Q: What does ML-PBEsol+SOC give for YAuSn (P63mc)?
A: The phonon-limited resistivity at 300 K is 44.7 μΩ cm.

Task: estimate the ML-r²SCAN result for VW2Al (Ama2).
Answer: phonon-limited resistivity at 300 K 48 μΩ cm

Task: estimate the ML-r²SCAN result for hexagonal IrPdO₂ (P6₃/mmc).
Answer: phonon-limited resistivity at 300 K 11.6 μΩ cm

Q: What does ML-r²SCAN give for tetragonal Zn₄Cu₉Ba (I4/mcm)?
A: The phonon-limited resistivity at 300 K is 15.0 μΩ cm.

Task: estimate the ML-r²SCAN result for orthorhombic Mo₃SiN (Cmcm).
Answer: phonon-limited resistivity at 300 K 58 μΩ cm

Q: What does ML-r²SCAN give for DyAuGa (Pnma)?
A: The phonon-limited resistivity at 300 K is 41.3 μΩ cm.

Task: estimate the ML-r²SCAN result for rhombohedral SnNiY₆La₈ (R3m).
Answer: phonon-limited resistivity at 300 K 195 μΩ cm

Task: estimate the ML-PBEsol result for trigonal Zr₃O (P3̄1m).
Answer: phonon-limited resistivity at 300 K 57 μΩ cm

Task: estimate the ML-r²SCAN result for orthorhombic V₃Y₃Si₈ (Immm).
Answer: phonon-limited resistivity at 300 K 82 μΩ cm

Q: What does ML-r²SCAN give for SrIr2Ge2 (I4/mmm)?
A: The phonon-limited resistivity at 300 K is 16.7 μΩ cm.

Task: estimate the ML-r²SCAN result for Mn6Co5Ni (Immm).
Answer: phonon-limited resistivity at 300 K 16.9 μΩ cm

Q: What does ML-PBEsol give for hexagonal In₃La₂Sc₃ (P6̄2m)?
A: The phonon-limited resistivity at 300 K is 95 μΩ cm.

Task: estimate the ML-r²SCAN result for Zr4Ga2S (C2/m).
Answer: phonon-limited resistivity at 300 K 53 μΩ cm

Q: What does ML-r²SCAN give for Hf6PtC4 (Cmcm)?
A: The phonon-limited resistivity at 300 K is 33.0 μΩ cm.

Task: estimate the ML-PBEsol result for rhombohedral Mo₂Pd₁₅Ca₂ (R3̄m).
Answer: phonon-limited resistivity at 300 K 54 μΩ cm

Q: What does ML-r²SCAN give for orthorhombic Mn₂BP (Cmcm)?
A: The phonon-limited resistivity at 300 K is 51 μΩ cm.

Q: What does ML-r²SCAN give for hexagonal PdScP (P6₃/mmc)?
A: The phonon-limited resistivity at 300 K is 46.4 μΩ cm.

Task: estimate the ML-PBEsol result for orthorhombic PtHoTe (Pnma).
Answer: phonon-limited resistivity at 300 K 70 μΩ cm

Q: What does ML-PBEsol+SOC give for SrTiIn (P-62m)?
A: The phonon-limited resistivity at 300 K is 166 μΩ cm.

Task: estimate the ML-PBEsol result for KPtAg (Imma).
Answer: phonon-limited resistivity at 300 K 16.0 μΩ cm

Q: What does ML-r²SCAN give for TaCo3 (Pbcn)?
A: The phonon-limited resistivity at 300 K is 30.6 μΩ cm.

Q: What does ML-PBEsol+SOC give for orthorhombic TaSe₃ (Cmcm)?
A: The phonon-limited resistivity at 300 K is 59 μΩ cm.

Task: estimate the ML-r²SCAN result for monoclinic InMg₁₁Y (C2/m).
Answer: phonon-limited resistivity at 300 K 14.1 μΩ cm

Task: estimate the ML-r²SCAN result for Zr4BRu (I-4m2).
Answer: phonon-limited resistivity at 300 K 109 μΩ cm